Machine-learning estimates for materials that may not exist.

Pt₂Ge on top of InP(100) by ML-r2SCAN → interface energy 0.30 J/m²
LaZn₄ on top of AlGaN₂(101̄0) by ML-r2SCAN → interface energy 0.82 J/m²
Lu₅Si₃ on top of Si(110), with Pd segregated at the interface by ML-r2SCAN → interface energy 0.28 J/m²
NbZn₃ on top of AlP(110) by ML-r2SCAN → interface energy 1.16 J/m²
Pd₅In₃ on top of BAs(110) by ML-r2SCAN → interface energy 1.33 J/m²
ScNi on top of InAlP₂(001) by ML-r2SCAN → interface energy -0.91 J/m²
PtBi on top of InGaP₂(110) by ML-r2SCAN → interface energy 0.46 J/m²
Y₅Ge₃ on top of CdZnTe₂(001) by ML-r2SCAN → interface energy -0.73 J/m²
ScGe on top of O-terminated diamond(100) by ML-r2SCAN → interface energy -5.62 J/m²
CaAg on top of H-terminated diamond(100) by ML-r2SCAN → interface energy 0.74 J/m²
Ir₂P on top of CdSe(101̄0) by ML-r2SCAN → interface energy 1.03 J/m²
Ba on InGaP2(001) by ML-r2SCAN → interface energy -2.19 J/m²
Ta₅Si₃ on top of AlN(101̄0) by ML-r2SCAN → interface energy 2.68 J/m²
ZrPt₃ on top of BP(001) by ML-r2SCAN → interface energy 1.29 J/m²
Ni2Ge on AlGaN2(10-10) by ML-r2SCAN → interface energy 1.93 J/m²
ScIn₃ on top of AlP(001) by ML-r2SCAN → interface energy 0.51 J/m²
ZrC on top of ZnSe(110) by ML-r2SCAN → interface energy 0.10 J/m²
Zr₂Si on top of GaP(110) by ML-r2SCAN → interface energy 0.23 J/m²
RhBi₂ on top of BP(001) by ML-r2SCAN → interface energy 0.94 J/m²
Nb₄N₅ on top of AlGaAs₂(110) by ML-r2SCAN → interface energy 1.57 J/m²
W₅Si₃ on top of BAs(110) by ML-r2SCAN → interface energy 1.75 J/m²
RhSi on 6H-SiC(0001) by ML-r2SCAN → interface energy 1.74 J/m²
Pd₅B₂ on top of SiGe(100) by ML-r2SCAN → interface energy 0.07 J/m²
GdSi on top of InGaP₂(110) by ML-r2SCAN → interface energy -0.56 J/m²
RuB₂ on top of Cd₂SeTe(110) by ML-r2SCAN → interface energy 1.52 J/m²
NbPd₃ on top of CdSe(0001̄) by ML-r2SCAN → interface energy 0.71 J/m²
LaPt₂ on top of BAs(001) by ML-r2SCAN → interface energy 0.20 J/m²
Ta₂Co on top of CdSe(101̄0) by ML-r2SCAN → interface energy 0.69 J/m²
YC₂ on top of AlSb(001) by ML-r2SCAN → interface energy -0.02 J/m²
V₃Pd on top of diamond(110) by ML-r2SCAN → interface energy 2.91 J/m²
TiSi on top of CdSe(0001) by ML-r2SCAN → interface energy 0.17 J/m²
YC₂ on top of Si(100), with B segregated at the interface by ML-r2SCAN → interface energy 0.43 J/m²